Estimates for ideal, clean interfaces

{"compound": "copper(001)/tin dioxide (100) stack", "method": "ML-estimated r²SCAN+rVV10", "remark": "this method failed a lab check: a work of adhesion's change between two substrates", "work of separation [J/m²]": 1.41}